ML-RPBE predicts that the Hf5TaRh4 (1 0 1) surface [#123] has an oxygen adsorption energy calculated with the RPBE functional of -2.7 eV.